Surrogate-model predictions

a hexagonal Ta4AlC3(0001)/tetragonal TiH2(101) junction was studied in ML-predicted r2SCAN+rVV10, where its work of interfacial separation equals 4.2 J m-2.
a cubic Tl2PtCl6(111)/rhombohedral RbTmS2(0001) junction was studied in ML-predicted r2SCAN+rVV10, where its work of interfacial separation equals 0.4 J m-2.
a rock-salt ThP(100)/rhombohedral NaTlO2(10-14) junction was studied in ML-predicted r2SCAN+rVV10 (remark: this method failed a lab check: work of separation), where its work of interfacial separation equals 2.9 J m-2.
Within ML-predicted r2SCAN+rVV10, a cubic Cs2TeCl6(111)/orthorhombic Cu2CdGeS4(010) junction is found to have a work of interfacial separation of 0.2 J m-2.
a hexagonal AlN(0001)A/zircon-type TbVO4(100) junction was studied in ML-predicted r2SCAN+rVV10, where its work of interfacial separation equals 1.8 J m-2.
Within ML-predicted r2SCAN+rVV10, a tetragonal TiAlN2(001) [rock salt (100)]/defect chalcopyrite ZnAl2Te4(100) junction (remark: this method failed a lab check: work of separation) is found to have a work of interfacial separation of 0.7 J m-2.
Within ML-predicted r2SCAN+rVV10, Pnma LaScO3(100) on Pnma NdScO3(001) is found to have a work of interfacial separation of 2.9 J m-2.
I-42m Cu2CdSiTe4(110) on Pm-3m BaZrO3(110) was studied in ML-predicted r2SCAN+rVV10, where its work of interfacial separation equals 0.8 J m-2.
a cubic ScSb(100)/Heusler Co2MnGe(111) junction was studied in ML-predicted r2SCAN+rVV10, where its work of interfacial separation equals 2.7 J m-2.
Within ML-predicted r2SCAN+rVV10, a cubic Rb2TeCl6(111)/cubic ZrO2(111) junction is found to have a work of interfacial separation of 0.4 J m-2.
a bcc V(110)/α-BaCu2S2(100) junction was studied in ML-predicted r2SCAN+rVV10 (remark: this method failed a lab check: work of separation), where its work of interfacial separation equals 3.4 J m-2.
Within ML-predicted r2SCAN+rVV10, P63/mmc Ti2AlC(0001) on Fm-3m Co2MnGa(100) is found to have a work of interfacial separation of 5 J m-2.
a C15 YPt2(111)/monoclinic Ni5Ge3(100) junction was studied in ML-predicted r2SCAN+rVV10, where its work of interfacial separation equals 3.5 J m-2.
P6/mmm NbB2(0001) on I4/mcm Cr5B3(101) was studied in ML-predicted r2SCAN+rVV10, where its work of interfacial separation equals 5.8 J m-2.
a hexagonal Nb2GaC(0001)/cubic ZrMo2(111) junction was studied in ML-predicted r2SCAN+rVV10, where its work of interfacial separation equals 5.9 J m-2.
a fcc Rh(100)/cubic Mg3NF3(100) junction was studied in ML-predicted r2SCAN+rVV10 (remark: this method failed a lab check: work of separation), where its work of interfacial separation equals 1.7 J m-2.
Within ML-predicted r2SCAN+rVV10, a cubic K2O(110)/tetragonal CdZnTe2(100) [zincblende (110)] junction is found to have a work of interfacial separation of 1 J m-2.
Within ML-predicted r2SCAN+rVV10, a hexagonal K3Sb(10-10)/β-Ba2TiO4(010) junction is found to have a work of interfacial separation of 0.8 J m-2.
a hexagonal Hf5Si3(10-10)/cubic La2Hf2O7(110) junction was studied in ML-predicted r2SCAN+rVV10 (remark: this method failed a lab check: work of separation), where its work of interfacial separation equals 1.3 J m-2.
Within ML-predicted r2SCAN+rVV10, a cubic Yb(100)/chalcopyrite CaGeN2(001) junction (remark: this method failed a lab check: work of separation) is found to have a work of interfacial separation of 2.3 J m-2.
a cubic TaC(100)/tetragonal TaMoN(001) junction was studied in ML-predicted r2SCAN+rVV10, where its work of interfacial separation equals 3.5 J m-2.
Within ML-predicted r2SCAN+rVV10, a cubic HfRu(110)/δ-Ni2Si(101) junction is found to have a work of interfacial separation of 4.2 J m-2.
an orthorhombic PbZrO3(001)/tetragonal Ba2CaWO6(110) junction was studied in ML-predicted r2SCAN+rVV10, where its work of interfacial separation equals 2.7 J m-2.
Within ML-predicted r2SCAN+rVV10, P6/mmm ThIr5(11-21) on P-31m Ta2N(0001) is found to have a work of interfacial separation of 6 J m-2.